Estimated by a model fitted to DFT

P63mc CuI(11-20) on F-43m ErAuSn(110) / ML-predicted r2SCAN+rVV10 / work per unit area to separate the interface into two free surfaces: 1.1 J m⁻²
orthorhombic Ge2ON2(100) covered by orthorhombic Y3Ge4(001) / ML-predicted r2SCAN+rVV10 (remark: this method failed a lab check: work of separation) / work per unit area to separate the interface into two free surfaces: 3.2 J m⁻²
P63/mmc CaIn2P2(0001) on P42/nmc HfO2(100) / ML-predicted r2SCAN+rVV10 / work per unit area to separate the interface into two free surfaces: 0.9 J m⁻²
trigonal Ti6O(0001) covered by cubic scandium monosulfide (100) / ML-predicted r2SCAN+rVV10 / work per unit area to separate the interface into two free surfaces: 2.4 J m⁻²
trigonal Li2CeP2(0001) covered by trigonal MgO2H2(0001) / ML-predicted r2SCAN+rVV10 / work per unit area to separate the interface into two free surfaces: 0.5 J m⁻²
orthorhombic bismuth metasilicate (100) covered by rhombohedral manganese titanate (01-12) / ML-predicted r2SCAN+rVV10 / work per unit area to separate the interface into two free surfaces: 1.9 J m⁻²
Fd-3m LuIr2(111) on Fd-3m C(110) / ML-predicted r2SCAN+rVV10 (remark: this method failed a lab check: work of separation) / work per unit area to separate the interface into two free surfaces: 4.2 J m⁻²
cubic palladium(100) covered by hexagonal tantalum disilicide (10-10) / ML-predicted r2SCAN+rVV10 / work per unit area to separate the interface into two free surfaces: 4.4 J m⁻²
rhombohedral germanium telluride (11-20) covered by tetragonal barium orthoplumbate (112) / ML-predicted r2SCAN+rVV10 / work per unit area to separate the interface into two free surfaces: 0.9 J m⁻²
cubic sodium bromide (100) covered by cubic uranium trioxide (100) / ML-predicted r2SCAN+rVV10 / work per unit area to separate the interface into two free surfaces: 0.4 J m⁻²
Pnma TiB(101) on P63/mmc NbSe2(0001) / ML-predicted r2SCAN+rVV10 / work per unit area to separate the interface into two free surfaces: 2.9 J m⁻²
cubic cesium bromide (110) covered by hexagonal KSnAs(10-10) / ML-predicted r2SCAN+rVV10 / work per unit area to separate the interface into two free surfaces: 0.3 J m⁻²
hexagonal beryllium oxide (0001)B covered by hexagonal aluminum diboride (0001) / ML-predicted r2SCAN+rVV10 (remark: this method failed a lab check: work of separation) / work per unit area to separate the interface into two free surfaces: 1.3 J m⁻²
hexagonal yttrium disilicide (11-20) covered by orthorhombic YGe(001) / ML-predicted r2SCAN+rVV10 / work per unit area to separate the interface into two free surfaces: 1.5 J m⁻²
cubic PrPt2(110) covered by tungsten(110) (Im-3m) / ML-predicted r2SCAN+rVV10 / work per unit area to separate the interface into two free surfaces: 4.1 J m⁻²
Pt(001) on BaO-ended BaSnO3(001) (cubic perovskite structure) / ML-predicted r2SCAN+rVV10 (remark: this method failed a lab check: a work of adhesion's change between two substrates) / reversible work per unit area to separate the interface into two free surfaces: 1.2 J m⁻²
tetragonal TaRu(111) covered by cubic ThRh3(110) / ML-predicted r2SCAN+rVV10 / work per unit area to separate the interface into two free surfaces: 6 J m⁻²
P4/mmm FePt(100) on Pnma CaTiO3(010) / ML-predicted r2SCAN+rVV10 (remark: this method failed a lab check: work of separation) / work per unit area to separate the interface into two free surfaces: 2.3 J m⁻²
orthorhombic magnesium germanium nitride (100) covered by rhombohedral Pt3Te4(0001) / ML-predicted r2SCAN+rVV10 (remark: this method failed a lab check: work of separation) / work per unit area to separate the interface into two free surfaces: 0.7 J m⁻²
rhombohedral Ba2BiSbO6(11-20) covered by cubic Sc3InN(110) / ML-predicted r2SCAN+rVV10 (remark: this method failed a lab check: work of separation) / work per unit area to separate the interface into two free surfaces: 4 J m⁻²
titanium dioxide (110) (P42/mnm) covered by cubic HoTl(110) / ML-predicted r2SCAN+rVV10 (remark: this method failed a lab check: work of separation) / work per unit area to separate the interface into two free surfaces: 2.2 J m⁻²
tetragonal InGaAs2(100) [zincblende (110)] covered by hexagonal chromium aluminum carbide (0001) / ML-predicted r2SCAN+rVV10 (remark: this method failed a lab check: work of separation) / work per unit area to separate the interface into two free surfaces: 2.9 J m⁻²
orthorhombic TaNi3(100) covered by tetragonal pentatantalum trisilicide (110) / ML-predicted r2SCAN+rVV10 / work per unit area to separate the interface into two free surfaces: 4.5 J m⁻²
cubic strontium chloride (110) covered by orthorhombic Ba2ZnAs2(010) / ML-predicted r2SCAN+rVV10 / work per unit area to separate the interface into two free surfaces: 0.5 J m⁻²